Machine-learning estimates, not calculations

Cu2O in Pn-3m, N migration by the interstitial mechanism, cuprite, charge -1 / estimated DFT (r2SCAN) / migration barrier 1.08 eV
θ-alumina, diffusion of interstitial Ta, charge state +3 / ML-predicted DFT (r2SCAN) / migration barrier 1.7 eV
YF3 in Pnma, I migration by the vacancy mechanism, orthorhombic, on F's site, paired with a vacancy of F, charge +1 / estimated DFT (r2SCAN) / migration barrier 1.58 eV
CaF2 in Fm-3m, Pd migration by the interstitial mechanism, fluorite-type, charge +1 / ML-predicted hybrid DFT (HSE06) / migration barrier 1.68 eV
rhombohedral yttrium oxyfluoride, diffusion of interstitial Br, charge state +1 / estimated DFT (r2SCAN) / migration barrier 1.13 eV
rhombohedral lithium tantalate, diffusion of interstitial I, charge state +1 / ML-estimated DFT (r2SCAN) / migration barrier 1.26 eV
diamond-cubic germanium, vacancy-mediated Se diffusion on the Ge sublattice, charge state 0 / estimated hybrid DFT (HSE06) / migration barrier 1.56 eV
bcc tantalum, vacancy-mediated Na diffusion on the Ta sublattice / ML-DFT (r2SCAN) / migration barrier 0.98 eV
ordered zinc-blende InGaAs₂, diffusion of interstitial Ti, charge state +1 / ML-DFT (r2SCAN) / migration barrier 0.95 eV
CdTe in F-43m, Zr migration by the interstitial mechanism, zinc-blende, charge +1 / estimated DFT (r2SCAN) / migration barrier 1.22 eV
zinc-blende boron arsenide, vacancy-mediated Ta diffusion on the B sublattice, charge state 0 / ML-hybrid DFT (HSE06) / migration barrier 3.94 eV
Y2O3 in Ia-3, S migration by the interstitial mechanism, bixbyite, charge -2 / estimated DFT (r2SCAN) / migration barrier 1.61 eV
3C-silicon carbide, diffusion of interstitial Mg, charge state +2 / ML-DFT (r2SCAN) / migration barrier 2.43 eV
GaSb in F-43m, S migration by the interstitial mechanism, zinc-blende, charge +2 / ML-estimated hybrid DFT (HSE06) / migration barrier 0.98 eV
zinc-blende gallium phosphide, diffusion of interstitial Au, charge state -1 / surrogate hybrid DFT (HSE06) / migration barrier 0.73 eV
α-quartz silica, diffusion of interstitial Sb, charge state +1 / ML-estimated hybrid DFT (HSE06) / migration barrier 0.6 eV